# Estimates from a network trained on simulations for real and hypothetical materials

When MgGe(BO3)2 [R-3] is calculated with ML-r2SCAN+U, the frequency of the highest phonon mode is 1446 cm⁻¹.
We ran ML-r2SCAN on Cs2MoF6 [P-3m1] and found that its frequency of the highest phonon mode is 605 cm⁻¹.
When Sr2CuTeO6 [I4/m] is calculated with ML-r2SCAN+U, the frequency of the highest phonon mode is 739 cm⁻¹.
When TlPr2(SO4)2F3 [C2/c] is calculated with ML-r2SCAN, the frequency of the highest phonon mode is 1216 cm⁻¹.
We ran ML-r2SCAN on RbGaPN3 [P1] and found that its frequency of the highest phonon mode is 1172 cm⁻¹.
When YMgC [Cmcm] is calculated with ML-r2SCAN+rVV10, the frequency of the highest phonon mode is 603 cm⁻¹.
We ran ML-r2SCAN+rVV10 on Ba5GeTe6 [C2/m] and found that its frequency of the highest phonon mode is 150 cm⁻¹.
When Rb2Pd3S4 [Fddd] is calculated with ML-r2SCAN, the frequency of the highest phonon mode is 351 cm⁻¹.